These notes report only estimates from a machine-learned model of what the named methods would give, not calculations or measurements. Some random noise has been added.

In ML-predicted r2SCAN, the segregation energy (minimum dopant energy over interface sites minus its energy within the semiconductor) associated with the TiIr/Si(110) interface with S on a host lattice site (remark: an idealized interface) is -2.4 eV.
We report the ML-predicted r2SCAN interface segregation energy (lowest-energy interface site minus semiconductor bulk site) for a single Na interstitial at the junction of Mo and Si(100) (remark: an idealized interface) as about -1.4 eV.
ML-predicted r2SCAN puts the segregation energy (best interface site versus semiconductor bulk, negative values favour pile-up) for an extra Ti atom between lattice sites in the interfacial region of Au/Ge(100) (remark: an idealized interface) at -3.12 eV.
Applied to Ta at an interstitial site at the plane of contact between TaSi$_{2}$ (CrSi2 type) and Ge(110) (remark: an idealized interface), ML-predicted r2SCAN gives the dopant segregation energy as -3.30 eV.
Result for Se occupying one Si site in the interfacial region of HfZn$_{2}$/Si(110) (remark: an idealized interface), ML-predicted r2SCAN level, dopant segregation energy (positive if the dopant prefers the semiconductor interior to every interface site): -2.4 eV.
Note on F at an interstitial site at an interface site in the Cu/Si(110) stack (remark: an idealized interface): bulk-to-interface segregation energy with ML-predicted r2SCAN is about -0.4 eV.
In the ML-predicted r2SCAN description of an extra F atom between lattice sites located at the Ge(110)/Ni$_{3}$Sn$_{4}$ boundary (remark: an idealized interface), the segregation energy per atom (most stable interface position minus a position inside the semiconductor) is about -1.0 eV.
The ML-predicted r2SCAN functional places the interface segregation energy for a substitutional As atom at the interface between Ni$_{2}$Si and SiGe(100) (remark: an idealized interface) at about -0.83 eV.
In this work, the dopant segregation energy for Zn occupying one Si site at the junction of LaGe and Si(111) (remark: an idealized interface) at the ML-predicted r2SCAN level is -1.6 eV.
The interface segregation energy (referenced to the dopant inside the semiconductor, negative if the best interface site attracts it) for TiIr$_{3}$ on Si(100) with a single C atom replacing Si at the interface (remark: an idealized interface), according to ML-predicted r2SCAN, is -0.4 eV.
Using ML-predicted r2SCAN, we find that the solute segregation energy (energy with the dopant at its preferred interface site less that with it in the semiconductor) for the Al_i defect placed at the Hf$_{2}$Au-on-Si(110) interface (remark: an idealized interface) is -2.5 eV.
The bulk-to-interface transfer energy (dopant energy at the best interface site minus that in the semiconductor) for substitutional In at the interface between NiGe and SiGe(100) (remark: an idealized interface), according to ML-predicted r2SCAN, is -1.1 eV.
The table lists the ML-predicted r2SCAN best-site segregation energy (interface minus semiconductor interior) for a single S atom replacing Si in the interfacial region of Hf$_{5}$Ge$_{3}$ (Mn5Si3 type)/Si(111) (remark: an idealized interface) as -3.3 eV.
